Machine-learning estimates, not calculations

{"compound": "CsCl-type YbIn (100) on anti-ThCr2Si2-type Gd2BiO2 (103)", "method": "ML-estimated r2SCAN+rVV10", "work of separation [J m-2]": 1.36}